These calculated values have been blurred a little, so none is exact

At the approximate HSE06 level, zirconium on the aluminum site next to zirconium on the aluminum site in α-Al2O3 shows a E_C − ε(+2/+1) of 2.73 eV.
At the approximate HSE06 level, the C_N substitutional defect adjacent to a single Si atom replacing Ga in wurtzite GaN shows a binding energy (positive if they attract) (between neutral defects) of 3.29 eV.
According to approximate HSE06, the Al_Hf-Ti_Hf pair in Hf0.5Zr0.5O2 in hafnia's polar orthorhombic form, with Hf and Zr in alternate (001) planes (remark: Al_Hf–Ti_Hf can rearrange into a lower defect) has a neutral binding energy of 0.38 eV.
According to approximate HSE06, interstitial H next to interstitial H in HfO2 (Pca21) has a 0/-2 ionization level above the VBM of 4.23 eV.
According to approximate HSE06, Te occupying one Si site and the F_i defect side by side in diamond cubic Si has a binding energy (positive if they attract) (Te_Si(+2) + F_i(-1) → Te_Si–F_i(+1)) of 1.39 eV.
According to approximate HSE06, Ga on the Si site next to Si at a C site in 4H-SiC (remark: Ga_Si–Si_C(+5) can rearrange into a lower defect; Ga_Si–Si_C(+5) may not be converged; Ga_Si–Si_C can rearrange into a lower defect) has a binding energy (positive if they attract) (Ga_Si(0) + Si_C(+1) + 4 h⁺ → Ga_Si–Si_C(+5)) of 1.2 eV.
According to approximate HSE06, C substituting for O adjacent to N at a site normally held by O in m-ZrO2 (remark: C_O–N_O(+7) may not be converged; a level of C_O–N_O may be missing) has a +7/+5 charge-state transition energy above the VBM of 0.86 eV.